Calculated results with some random noise added

approximate HSE06 predicts that N_O-N_O in anatase TiO2 (I41/amd, No. 141) (remark: N_O–N_O(+8) has rearranged away from the named sites; N_O–N_O(+8) may not be converged; N_O–N_O(+6) may not be converged; a level of N_O–N_O may be missing) has a transition level above valence band (+8/+6) of 0.81 eV.

approximate HSE06 gives Na_Ca-v_F in CaF2 (Fm-3m, No. 225) a transition level above valence band (-1/-2) of 9.18 eV.

approximate HSE06 gives Cl on S's site next to interstitial H in zinc-blende ZnS (F-43m) (remark: Cl_S–H_i(+2) is lower with its parts further apart) a binding energy (positive if they attract) (Cl_S(+1) + H_i(+1) → Cl_S–H_i(+2)) of -0.51 eV.

approximate HSE06 predicts that F_O-Li_Zn in wurtzite ZnO (P63mc, No. 186) (remark: a level of Li_Zn(0) may be missing; Li_Zn probably holds its hole too weakly here) has a binding energy (positive if they attract) (between neutral defects) of 3.27 eV.

approximate HSE06 predicts that Al_Hf-La_Zr in ordered Hf0.5Zr0.5O2 (Pc, No. 7) (ordered alloy structure) (remark: the host may rearrange around Al_Hf–La_Zr(+1); a lower state of Al_Hf–La_Zr(+1) may be missing; Al_Hf–La_Zr can rearrange into a lower defect; the host may rearrange around Al_Hf(+1); the host may rearrange around La_Zr(+2)) has a binding energy (positive if they attract) (Fermi level at the host's own trapped hole's level) of 1.84 eV.

approximate HSE06 predicts that C on As's site next to Te on As's site in CuAu-I ordered InGaAs2 (P-4m2) (an ordered alloy) has a binding energy (positive if they attract) (between neutral defects) of 0.95 eV.

approximate HSE06 gives Sc on Hf's site next to Y on Hf's site in monoclinic HfO2 (P21/c) (remark: the host may rearrange around Sc_Hf–Y_Hf(+2); the host may rearrange around Sc_Hf–Y_Hf(+1)) a transition level below conduction band (+2/+1) of 5.48 eV.

approximate r2SCAN gives Al migration by the vacancy mechanism in SiC (P63mc) (4H, on Si's site, paired with a vacancy of Si, charge -1, unpaired electrons: 2) a migration barrier (within the (0 0 1) plane) of 4.91 eV.

approximate HSE06 predicts that v_O-H_i in zircon-type ZrSiO4 (remark: the atom fills the vacancy) has a binding energy (positive if they attract) (Fermi level at mid-gap) of 1.66 eV.

approximate HSE06 predicts that Pt_Si-Sn_Si in diamond cubic Si has a binding energy (positive if they attract) (Pt_Si(+2) + Sn_Si(0) → Pt_Si–Sn_Si(+2)) of 0.42 eV.

approximate HSE06 gives Ta diffusing interstitially in garnet Y3Al5O12 (+2 charge state, unpaired electrons: 1) (remark: By the program's test, r2SCAN's top is a crossing of two electronic states, and not a smooth saddle) a migration barrier (in all three dimensions) of 2.15 eV.

approximate HSE06 predicts that diffusion of the C_O-v_O complex in zircon-type HfSiO4 (-2 charge state) (remark: At the highest saddle the closed shell isn't the lowest electronic state) has a migration barrier (along [0 1 0]) of 3.95 eV.

approximate HSE06 gives Zr_In-v_O in bixbyite In2O3 (Ia-3, No. 206) a binding energy (positive if they attract) (between neutral defects) of -0.59 eV.

approximate HSE06 gives O_P-v_In in zincblende InP (F-43m, No. 216) (remark: O_P–v_In can rearrange into a lower defect; v_In can rearrange into a lower defect) a binding energy (positive if they attract) (O_P(+1) + v_In(-3) → O_P–v_In(-2)) of 2.47 eV.

approximate HSE06 predicts that Mg_Sc-N_O in C-type Sc2O3 has a binding energy (positive if they attract) (Mg_Sc(-1) + N_O(-1) → Mg_Sc–N_O(-2)) of -0.53 eV.

approximate r2SCAN gives Mg diffusing interstitially in zincblende ZnTe (+2 charge state) a migration barrier (in all three dimensions) of 0.29 eV.

approximate HSE06 gives Be on Ga's site next to Zn on Ga's site in β-Ga2O3 (C2/m) (remark: the host may rearrange around Be_Ga–Zn_Ga(+1)) a transition level above valence band (+1/0) of 0.8 eV.

approximate HSE06 gives vanadium diffusing interstitially in rhombohedral LiTaO3 (+5 charge state) (remark: The lowest form's or the saddle's largest moves, in the smaller cell and then in HSE06, add up to over 0.8 Å, so HSE06's value is less sure) a migration barrier (in all three dimensions) of 2.92 eV.

approximate HSE06 gives Ga_Sn-Sb_Sn in tetragonal rutile SnO2 a binding energy (positive if they attract) (between neutral defects) of 3.1 eV.

approximate r2SCAN predicts that Si diffusing interstitially in hexagonal La2O3 (+4 charge state) (remark: The lowest form's or the saddle's largest moves, in the smaller cell and then in HSE06, add up to over 0.8 Å, so HSE06's value is less sure) has a migration barrier (within the (0 0 1) plane) of 2.52 eV.

approximate HSE06 gives Al on Zn's site next to Li on Zn's site in zinc-blende ZnSe (F-43m) a binding energy (positive if they attract) (Al_Zn(+1) + Li_Zn(-1) → Al_Zn–Li_Zn(0)) of 0.21 eV.

approximate r2SCAN predicts that Ga diffusing interstitially in α-quartz SiO2 (+3 charge state) has a migration barrier (along [0 0 1]) of 0.16 eV.

approximate HSE06 gives Ca_La-N_O in rhombohedral LaAlO3 a transition level above valence band (+3/+2) of 1.49 eV.

approximate HSE06 gives Hf on Al's site next to Zn on Al's site in wurtzite AlN (P63mc) a binding energy (positive if they attract) (Hf_Al(+1) + Zn_Al(-1) → Hf_Al–Zn_Al(0)) of 0.3 eV.

approximate HSE06 gives B_N-Si_B in hexagonal BN a binding energy (positive if they attract) (B_N(-1) + Si_B(0) → B_N–Si_B(-1)) of 2.22 eV.

approximate HSE06 gives Hf diffusing interstitially in bulk 2H-MoS2 (neutral) (remark: In r2SCAN a form with the displaced host atom further from the guest, or the host further rearranged, lies up to 0.3 eV below the lowest compact form; If the spin changes on the way, to 2 unpaired electrons, the barrier in r2SCAN could be as low as 1.14 eV) a migration barrier (within the (0 0 1) plane) of 1.8 eV.

approximate r2SCAN predicts that Ga diffusing interstitially in cuprite Cu2O (+1 charge state) has a migration barrier (in all three dimensions) of 0.43 eV.

approximate HSE06 predicts that La_Al-O_i in corundum (Al2O3) has a transition level above valence band (+1/0) of 1.22 eV.

approximate r2SCAN gives diffusion of the Ga_Mo-v_Mo complex in bcc Mo a migration barrier (in all three dimensions) of 1.96 eV.

approximate r2SCAN gives Na diffusing interstitially in bixbyite Y2O3 (+1 charge state) a migration barrier (in all three dimensions) of 1.18 eV.

approximate HSE06 gives H diffusing interstitially in zincblende AlAs (-1 charge state) a migration barrier (in all three dimensions) of 1.13 eV.

approximate r2SCAN predicts that H diffusing interstitially in diamond-cubic C (-1 charge state) has a migration barrier (in all three dimensions) of 2.36 eV.